{"formula": "O6SbSiSm", "sg": "P6322", "xc": "ML-r²SCAN", "rigidity modulus [GPa]": 87}
{"formula": "La8S3Sb3Se", "sg": "C2/m", "xc": "ML-r²SCAN", "rigidity modulus [GPa]": 34.5}
{"formula": "B5BeNb3", "sg": "P-6m2", "xc": "ML-r²SCAN", "rigidity modulus [GPa]": 220}
{"formula": "Mn2Nb3O12V", "sg": "Pc", "xc": "ML-r²SCAN+U", "rigidity modulus [GPa]": 61}
{"formula": "AlCFe2Th", "sg": "Cmcm", "xc": "ML-r²SCAN", "rigidity modulus [GPa]": 65}
{"formula": "PdCo2Mn2", "sg": "P4/mbm", "xc": "ML-PBEsol", "rigidity modulus [GPa]": 105}
{"formula": "Ba2S5Se3Ta4", "sg": "Pmc21", "xc": "ML-r²SCAN", "rigidity modulus [GPa]": 40.0}
{"formula": "Al2Au3Ba", "sg": "C2/m", "xc": "ML-PBEsol", "rigidity modulus [GPa]": 25.7}